Output of a DFT surrogate for materials that may not exist:

We ran ML-HSEsol on Mg6MnSe7Te7Zn7 [R3] and found that its predicted VBM–CBM gap is 2.64 eV.